Estimated by a model fitted to DFT

surrogate r2SCAN+rVV10 predicts that cubic NbC(100) on orthorhombic Cu2SnTe3(010) has a work of separation of 0.71 J/m².